Machine-learning estimates for real and hypothetical materials (not calculations)

ML-r2SCAN with HSE06 band edges run on ZrSi–c-BN(001) interface (remark: this method failed a lab check) finished: Φ_Bn = 3.29 eV
ML-r2SCAN run on ZrVSi–Si(110) interface, with interfacial B finished: interfacial energy γ = 0.71 J/m²
ML-r2SCAN run on Sc2CuGe4 (space group Cmcm), (010) surface finished: surface energy per unit area = 1.14 J/m²
an ML model of a dielectric-dependent hybrid + SOC run on interface of β-Al0.5In0.5GaO3 with β-(Al0.125Ga0.875)2O3, coherently strained to (010)-oriented β-Al1.25Ga0.75O3 (remark: this method failed a lab check) finished: barrier height for electrons going from β-Al0.5In0.5GaO3 to β-Al0.25Ga1.75O3 = 0.49 eV
ML-r2SCAN+rVV10 run on Pt(111)/InSe monolayer finished: ideal work of separation (unrelaxed) = 0.88 J/m²
ML-r2SCAN+U run on MgO6Sr3 (space group R-3, No. 148) finished: G = 32.9 GPa
ML-r2SCAN+rVV10 run on Tl3CrSb2Te6 (space group C2/m) (remark: without LO-TO splitting) finished: ω_max(Γ) = 180 cm^-1
ML-r2SCAN with HSE06's shift run on amorphous Si82Ca13B5 oxynitride with 29% N (remark: a learned potential made the glass; this method failed a lab check) finished: estimated optical gap E_opt from Tauc extrapolation = 5.52 eV
ML-r2SCAN run on Fe6Pt14Sr4V5 (space group P-43m, No. 215) finished: orientation-averaged linear expansion coefficient α(300 K) = 10.8 ppm/K
ML-r2SCAN run on CaGaClO2 (space group C2/m), (100) surface finished: surface energy per unit area = 0.34 J/m²
ML-r2SCAN+rVV10 run on P63/mmc NiAs(10-10) on Fd-3m Gd2Ti2O7(100) (remark: this method failed a lab check) finished: W_sep = 0.73 J/m²
ML-r2SCAN run on HgS4Zn3 (space group P1, No. 1) finished: electron effective mass = 0.188 m0
ML-r2SCAN run on Be12Li2S18SeV2 (space group P3m1, No. 156) (remark: without LO-TO splitting) finished: ω_max(Γ) = 697 cm^-1
ML-r2SCAN+rVV10 with HSE06 band edges run on film of CoSi2(111) on Li2Te(111) (remark: this method failed a lab check) finished: Φ_Bn = 2.11 eV
ML-r2SCAN+rVV10 run on As2F18PbXe3 (space group C2/m, No. 12), (100) slab, from the bulk band edges finished: ionization energy = 9.00 eV
ML-HSE06 + SOC run on interface of AlAsSb (Sb fraction 0.75) with In0.875Ga0.125As0.3125P0.6875, coherently strained to (001)-oriented GaAs (remark: this method failed a lab check) finished: barrier height for holes going from AlAs0.25Sb0.75 to In0.875Ga0.125As0.3125P0.6875 = 0.62 eV
ML-r2SCAN+rVV10 with HSE06 band edges run on C4H7BrN2Na2O4S (space group Imma, No. 74), Va_N (remark: further charges may be stable) finished: acceptor ionization energy (1-/0) = 2.57 eV
ML-r2SCAN+D3 run on Te-Se-Sb-S glass (30 at.% Se, 7 at.% Sb and 3 at.% S, balance Te) (remark: a learned potential made the glass) finished: formation energy per atom (ΔE_f) = 0.06 eV/atom
ML-r2SCAN run on CMg2Ni4 (space group Fd-3m, No. 227), (211) slab finished: E_ad of H using r²SCAN = -0.88 eV
ML-r2SCAN+rVV10 with HSE06 band edges run on ClHOPb (space group C2/m, No. 12), F_O (remark: further charges may be stable) finished: acceptor ionization energy (1-/0) = 2.82 eV
ML-r2SCAN run on amorphous SiO2/HfO2 with an oxide layer of Tb, at 10.9×10¹⁴ cations/cm² (remark: a learned potential made the glass; this method failed a lab check; the HfO2 is largely crystalline) finished: shift in threshold voltage = -0.410 V
ML-r2SCAN run on S in W at 900 K finished: Gibbs energy of GB segregation = -2.87 eV
ML-r2SCAN+rVV10 run on YH2(111)/LaS2(100) [P2_1/c] interface (remark: this method failed a lab check) finished: W_sep = 1.12 J/m²
ML-r2SCAN+rVV10 run on Cr4Al20SeS31 (space group R3m) finished: estimated E_g = 0.23 eV